A fitted model's guesses (not first-principles results)

ML-r2SCAN+rVV10 predicts that orthorhombic Ga₂RuLa (space group No. 63) has a bulk elastic modulus of 92 GPa. ML-r2SCAN+U gives trigonal UHgKI₆ (space group No. 163) an electron effective mass of 10 m₀.